# Predictions of a model fitted to DFT (not first-principles results)

When BaMnPbF$_{6}$ [P$\bar{1}$] is calculated with ML-DFT-r2SCAN, the reflectance below the gap is 0.062.

When MgSnP2O7 [P21/c] is calculated with ML-DFT-HSE06, the reflectance below the gap is 0.07.

When yttrium trifluoride [Pnma] is calculated with ML-DFT-r2SCAN, the reflectance below the gap is 0.051.

When Ba$_{2}$OS [Pmn2$_{1}$] is calculated with ML-r2SCAN and r2SCAN+rVV10, the reflectance below the gap is 0.12.

We ran ML-DFT-HSE06 on KMn(CO3)2 [Pcca] and found that its reflectance below the gap is 0.067.

When RaSrO$_{6}$ [Aea2] is calculated with ML-DFT-HSE06, the reflectance below the gap is 0.061.

We ran ML-DFT-HSE06 on K2ZrF6 [P-3m1] and found that its reflectance below the gap is 0.033.

When Cd$_{6}$Te$_{2}$Se$_{3}$S [C2/m] is calculated with ML-DFT-HSE06, the reflectance below the gap is 0.24.

When CuSiON [Pmc2$_{1}$] is calculated with ML-DFT-r2SCAN, the reflectance below the gap is 0.13.

We ran ML-DFT-HSE06 on MoAsOF$_{9}$ [P2$_{1}$/c] and found that its reflectance below the gap is 0.036.

We ran ML-DFT-r2SCAN on Sr$_{6}$LaSc(BO$_{3}$)$_{6}$ [R$\bar{3}$] and found that its reflectance below the gap is 0.08.

We ran ML-DFT-HSE06 on CaYAgSe$_{2}$S [P2] and found that its reflectance below the gap is 0.18.

We ran ML-DFT-r2SCAN on Ca$_{3}$V$_{3}$N$_{7}$ [P2/c] and found that its reflectance below the gap is 0.22.

We ran ML-DFT-r2SCAN on CaBr$_{2}$F$_{8}$ [I422] and found that its reflectance below the gap is 0.052.

When FeCr$_{2}$F$_{12}$ [P$\bar{1}$] is calculated with ML-r2SCAN+U+rVV10 and HSE06, the reflectance below the gap is 0.065.

When Mg$_{4}$Be$_{2}$P$_{2}$S$_{11}$ [R3] is calculated with ML-DFT-HSE06, the reflectance below the gap is 0.12.

We ran ML-DFT-r2SCAN on MgGe(LuO3)2 [Cm] and found that its reflectance below the gap is 0.10.

When Y$_{4}$Al$_{3}$GaO$_{12}$ [C2] is calculated with ML-DFT-r2SCAN, the reflectance below the gap is 0.11.

We ran ML-DFT-HSE06 on Zn$_{2}$AlCr$_{3}$Se$_{8}$ [R$\bar{3}$m] and found that its reflectance below the gap is 0.24.

We ran ML-DFT-HSE06 on Co1 Mo1 O6 Sr2 [P21/c] and found that its reflectance below the gap is 0.14.

We ran ML-r2SCAN and r2SCAN+rVV10 on CsNaSe [P4/nmm] and found that its reflectance below the gap is 0.10.

When RaHfSi$_{3}$O$_{9}$ [P$\bar{6}$c2] is calculated with ML-DFT-HSE06, the reflectance below the gap is 0.061.

When GaNO4 [Cmcm] is calculated with ML-DFT-HSE06, the reflectance below the gap is 0.07.

When Ag$_{2}$ZnSnO$_{4}$ [I$\bar{4}$] is calculated with ML-DFT-HSE06, the reflectance below the gap is 0.13.